# Predictions of a model fitted to DFT for materials that may not exist

Sr2GdIrO6 (C2/m, #12) by ML-r2SCAN+rVV10 -> estimated Eg 0.00 eV